Q: What does ML-r²SCAN give for Sr$_{2}$Fe$_{2}$ZrS$_{5}$ (C2/m) (remark: without LO-TO splitting)?
A: The highest optical phonon frequency at Γ is 347 cm^-1.